# Predictions of a model fitted to DFT for materials that may not exist (not calculations)

K6Al6Tl4Ga4S35 in C2/c, monoclinic was studied in ML-r2SCAN, where its polaron binding energy E_pol (electron) equals 92 meV.
Sr2ScAlSe5 in Cmc2_1, orthorhombic was studied in ML-r2SCAN+rVV10 and r2SCAN, where its polaron binding energy E_pol (electron) equals 49 meV.
K2Cd8Sn3As14 in P-1, triclinic was studied in ML-r2SCAN+rVV10 and r2SCAN, where its polaron binding energy E_pol (electron) equals 6 meV.
Sm3YO6 in Ia-3, cubic was studied in ML-r2SCAN, where its polaron binding energy E_pol (electron) equals 138 meV.
BiGaAl2S6 in C2/c, monoclinic was studied in ML-r2SCAN, where its polaron binding energy E_pol (electron) equals 62 meV.
Within ML-r2SCAN, ZnSnSi4O10 in P4/ncc, tetragonal is found to have a polaron binding energy E_pol (electron) of 249 meV.
Within ML-r2SCAN+rVV10 and r2SCAN, Ca15TiO17 in Pmm2, orthorhombic is found to have a polaron binding energy E_pol (electron) of 309 meV.
CsTiAgTe3PbS in Fdd2, orthorhombic was studied in ML-r2SCAN+rVV10 and r2SCAN, where its polaron binding energy E_pol (electron) equals 38 meV.
LiSc2As3Se8 in P-3m1, trigonal was studied in ML-r2SCAN, where its polaron binding energy E_pol (electron) equals 28 meV.
Ca2AcNbN4 in Pmn21 was studied in ML-r2SCAN, where its polaron binding energy E_pol (electron) equals 87 meV.
Li3TaSe4 in P-43m was studied in ML-r2SCAN+rVV10 and r2SCAN, where its polaron binding energy E_pol (electron) equals 60 meV.
CaAg2O2 in I4_1/amd, tetragonal was studied in ML-r2SCAN, where its polaron binding energy E_pol (electron) equals 67 meV.
Bi5In11O24 in P1 was studied in ML-r2SCAN, where its polaron binding energy E_pol (electron) equals 169 meV.
Within ML-r2SCAN+U, K4Ni3Ag2O6 in Immm is found to have a polaron binding energy E_pol (electron) of 96 meV.
Within ML-r2SCAN, Mg3Ta6Si4O26 in P-62m, hexagonal is found to have a polaron binding energy E_pol (electron) of 290 meV.
Within ML-r2SCAN+rVV10 and r2SCAN, LuAlSe3 in Cc, monoclinic is found to have a polaron binding energy E_pol (electron) of 41 meV.
K3V3O6(BO3)2 in P31m, trigonal was studied in ML-r2SCAN, where its polaron binding energy E_pol (electron) equals 331 meV.
AgRhS2 in P-3m1, trigonal was studied in ML-r2SCAN, where its polaron binding energy E_pol (electron) equals 0 meV.
Within ML-r2SCAN, B2TeS2 in I4_1md, tetragonal is found to have a polaron binding energy E_pol (electron) of 11 meV.
Within ML-r2SCAN, CuNi2O3 in C2/m, monoclinic is found to have a polaron binding energy E_pol (electron) of 105 meV.
Within ML-r2SCAN, Mg4P6N12O in I-43m, cubic is found to have a polaron binding energy E_pol (electron) of 133 meV.
ZnAlSiS4 in Imma, orthorhombic was studied in ML-r2SCAN, where its polaron binding energy E_pol (electron) equals 39 meV.
Within ML-r2SCAN, Fe3(TeO6)(BO3) in P6_3, hexagonal is found to have a polaron binding energy E_pol (electron) of 243 meV.
Mg2ZnGeSe2S2 in Fmm2, orthorhombic was studied in ML-r2SCAN, where its polaron binding energy E_pol (electron) equals 31 meV.
Within ML-r2SCAN+rVV10 and r2SCAN, KNb2PS10 in Pca2_1, orthorhombic is found to have a polaron binding energy E_pol (electron) of 85 meV.
Cu2CdSiTe4 in Pmn2_1, orthorhombic was studied in ML-r2SCAN, where its polaron binding energy E_pol (electron) equals 3 meV.
Within ML-r2SCAN, Sb2O(SO4)2 in P41212 is found to have a polaron binding energy E_pol (electron) of 289 meV.
CdGa2Se4 in I-4, tetragonal was studied in ML-r2SCAN+rVV10 and r2SCAN, where its polaron binding energy E_pol (electron) equals 12 meV.
Ba2AgGaO4 in Ibam was studied in ML-r2SCAN, where its polaron binding energy E_pol (electron) equals 96 meV.
LaPoF in P6_3/mmc, hexagonal was studied in ML-r2SCAN, where its polaron binding energy E_pol (electron) equals 25 meV.
Ba2P7Br in P2_1/m, monoclinic was studied in ML-r2SCAN+rVV10 and r2SCAN, where its polaron binding energy E_pol (electron) equals 30 meV.
Within ML-r2SCAN+rVV10 and r2SCAN, Pd2SnO6 in C2/m is found to have a polaron binding energy E_pol (electron) of 50 meV.